Rb4S8SnZn2Zr in C2 | ML-r²SCAN+rVV10 (remark: without LO-TO splitting) | highest phonon wavenumber at q = 0 (without LO–TO splitting): 390 1/cm
Ca2Er3Si3(010) surface in Cmcm | ML-DFT (r2SCAN) | hydrogen adsorption energy calculated with the r²SCAN functional: -0.71 eV
Ge2HoMn2(103) surface in I4/mmm | ML-DFT (r2SCAN) | E_vac − EF: 3.98 eV
Fe3Si/Si (110), with segregated Zr | ML-DFT (r2SCAN) | areal energy density of the interface: 1.31 J/m²
a-Ga-Zn-Sn-O (cation ratio Ga:Zn:Sn = 46:32:22) | ML-r²SCAN+rVV10 (remark: a learned potential made the glass) | elastic modulus (E): 113 GPa
Fm-3m NaCl(100) on Pna21 MgGeN2(100) | ML-r²SCAN+rVV10 with HSE06 band edges | barrier height for holes going from NaCl to MgGeN2: -2.25 eV
Br3Cl8Nb3Se5Sr2 in C2/c | ML-r²SCAN+rVV10 | effective mass of holes: 4.3 mₑ
cubic ScSb (100) contact to cubic GaP (110) | ML-r²SCAN+rVV10 with HSE06 band edges (remark: this method failed a lab check) | electron barrier height: 1.15 eV
TaN (11-20) [P-62m]/rhombohedral Sb2Te3 (0001) interface | ML-r²SCAN+rVV10 (remark: this method failed a lab check) | interface separation energy: 0.34 J/m²
MgSb in P21/c, point defect V_Mg, in the growth that favours it most | ML-r²SCAN+rVV10 with HSE06 band edges (remark: further charges may be stable) | formation energy ΔEf with the Fermi level at the center of the bandgap: 1.07 eV
CoIn2N4Sn in I-42m | ML-DFT (r2SCAN) | bulk modulus B0: 142 GPa
Be8CaN6 in I-4 | ML-DFT (r2SCAN) | effective mass of holes: 1.34 mₑ